Values estimated by a neural network for real and hypothetical materials (not calculations):

trigonal C₃Ga₄Pt₂Si₂ in P3̄m1 | ML-r²SCAN | electron-phonon resistivity at 300 K 23.5 uOhm cm
MoP in contact with Si(111), with Ga segregation | ML-r2SCAN with HSE06 band edges (remark: this method failed a lab check) | ΦBn 0.56 eV
orthorhombic AlAsS₅Tl₂Zn₄ in Pca2₁ | ML-r²SCAN | predicted electronic band gap 1.69 eV
tetragonal Ba₂Ga₇Si in P4mm | ML-r2SCAN+rVV10 | bulk modulus B 58 GPa
Si–Te–S glass (12 at.% Si, 58 at.% Te and 30 at.% S) | ML-r2SCAN with HSE06's shift (remark: a learned potential made the glass; this method failed a lab check) | predicted optical band gap Eg from the Tauc plot 0.69 eV
rhombohedral As₂Ba₃Po₂Zn₂ in R3̄m, (101̄7) surface plane | ML-r²SCAN | VBM depth below vacuum 3.66 eV
cubic CaPt₂ in Fd3̄m, (210) surface plane | ML-r²SCAN | work function 3.65 eV
YC2 on InGaAs2(110) | ML-r²SCAN | γ_int -0.21 J m-2